# Neural-network predictions (not simulated directly)

- KTaO3/SrHf0.5Ge0.5O3 on K0.5Na0.5TaO3(001): an ML model of a dielectric-dependent hybrid+SOC (remark: this method failed a lab check) valence band offset Ev(KTaO3) − Ev(SrHf0.5Ge0.5O3) 0.16 eV
- β-Ga2O3–β-(AlxGa1−x)2O3 (x = 0.625) heterointerface, (001) orientation, at the in-plane lattice constant of β-Ga2O3: an ML model of a dielectric-dependent hybrid+SOC (remark: this method failed a lab check) valence band offset Ev(β-Ga2O3) − Ev(β-Al1.25Ga0.75O3) 0.19 eV